Surrogate-model predictions

* monoclinic molybdenum dioxide (010) deposited on tetragonal RbAgO(101): ML-predicted r²SCAN+rVV10 (remark: this method failed a lab check: work of separation) work of separation per unit area 0.45 J m⁻²